Estimated by a model fitted to DFT

Calculations on Fd-3m Si(110) on P21/m ZrSe3(101) with ML-r2SCAN+rVV10 yield a work of separation of 1.05 J/m².
With ML-r2SCAN+rVV10, we obtain for P4/mmm PdHg(101) on R-3m KErTe2(10-14) (remark: this method failed a lab check: work of separation) a work of separation of 0.91 J/m².
Calculations on a cubic PdGa(100)/trigonal AlAsO$_{4}$(01$\bar{1}$2) junction with ML-r2SCAN+rVV10 (remark: this method failed a lab check: work of separation) yield a work of separation of 1.3 J/m².
With ML-r2SCAN+rVV10, we obtain for Fm-3m Ar(111) on I-42m Cu2CdSiTe4(001) a work of separation of 0.14 J/m².
Calculations on Fm-3m Pt(110) on Pnma Cr3C2(100) with ML-r2SCAN+rVV10 yield a work of separation of 5.29 J/m².
With ML-r2SCAN+rVV10, we obtain for a hexagonal Be(10$\bar{1}$0)/cubic FeSi(100) junction (remark: this method failed a lab check: work of separation) a work of separation of 3.58 J/m².
Calculations on a cubic TmTl(111)/SiC(111)A (F$\bar{4}$3m) junction with ML-r2SCAN+rVV10 (remark: this method failed a lab check: work of separation) yield a work of separation of 3.55 J/m².
With ML-r2SCAN+rVV10, we obtain for a cubic CoSi(100)/TaN(10$\bar{1}$0) (P$\bar{6}$2m) junction a work of separation of 3.47 J/m².
With ML-r2SCAN+rVV10, we obtain for a tetragonal CuInSe$_{2}$(110)/rhombohedral GaGeTe(0001) junction a work of separation of 0.21 J/m².
Calculations on a cubic VTc(100)/cubic Fe(110) junction with ML-r2SCAN+rVV10 yield a work of separation of 5.31 J/m².
With ML-r2SCAN+rVV10, we obtain for R-3 NiTiO3(0001) on P-3m1 ZrS2(0001) a work of separation of 0.76 J/m².
Calculations on a rhombohedral KLaTe$_{2}$(10$\bar{1}$4)/monoclinic ZnWO$_{4}$(010) junction with ML-r2SCAN+rVV10 yield a work of separation of 0.89 J/m².